Machine-learning estimates for real and hypothetical materials (not simulated directly)

We ran ML-HSE06 + SOC on In0.6875Ga0.3125As0.625P0.375/In0.9375Al0.0625As0.5P0.5 on GaAs(001) (remark: this method failed a lab check) and found that its electron barrier from the first layer into the second is 0.05 eV. When the junction between Zn0.3125Mg0.6875S and GaAs0.5625P0.4375, coherently strained to (110)-oriented Ge is calculated with ML-HSE06 + SOC (remark: this method failed a lab check), the electron barrier from the first layer into the second is -0.17 eV. We ran ML-HSE06 + SOC on the junction between In0.0625Ga0.9375As0.5625Sb0.4375 and In0.4375Ga0.5625Sb, coherently strained to (001)-oriented GaSb (remark: this method failed a lab check) and found that its electron barrier from the first layer into the second is 0.41 eV. When the junction between AlAs0.625P0.375 and Al0.4375Ga0.5625As, coherently strained to (110)-oriented Al0.5Ga0.5P is calculated with ML-HSE06 + SOC (remark: this method failed a lab check), the electron barrier from the first layer into the second is 0.30 eV. When Ge/Si0.125Ge0.84375Sn0.03125 on InP(001) is calculated with ML-HSE06 + SOC (remark: this method failed a lab check), the electron barrier from the first layer into the second is 0.05 eV. We ran ML-HSE06 + SOC on In0.75Ga0.25As0.5P0.5/In0.625Al0.375P on In0.375Ga0.625As(001) (remark: this method failed a lab check) and found that its electron barrier from the first layer into the second is 0.67 eV. When the junction between Zn0.3125Cd0.6875Se and In0.25Ga0.75As0.8125Sb0.1875, coherently strained to (001)-oriented GaSb is calculated with ML-HSE06 + SOC (remark: this method failed a lab check), the electron barrier from the first layer into the second is -0.23 eV. We ran ML-HSE06 + SOC on the junction between Al0.0625Ga0.9375Sb and AlAs0.25Sb0.75, coherently strained to (001)-oriented In0.375Ga0.625Sb (remark: this method failed a lab check) and found that its electron barrier from the first layer into the second is 0.35 eV. When the junction between In0.8125Al0.1875As0.625Sb0.375 and Al0.375Ga0.625Sb, coherently strained to (001)-oriented Zn0.25Cd0.75Se is calculated with ML-HSE06 + SOC (remark: this method failed a lab check), the electron barrier from the first layer into the second is 0.81 eV. When MgSe0.8125Te0.1875/In0.75Ga0.25As0.3125P0.6875 on GaSb(001) is calculated with ML-HSE06 + SOC (remark: this method failed a lab check), the electron barrier from the first layer into the second is -1.05 eV. When the junction between Si0.75Ge0.15625Sn0.09375 and Si0.15625Ge0.84375, coherently strained to (001)-oriented Ge is calculated with ML-HSE06 + SOC (remark: this method failed a lab check), the electron barrier from the first layer into the second is 0.45 eV. We ran ML-HSE06 + SOC on the junction between Al0.8125Ga0.1875P and AlP, coherently strained to (001)-oriented AlP (remark: this method failed a lab check) and found that its electron barrier from the first layer into the second is -0.11 eV.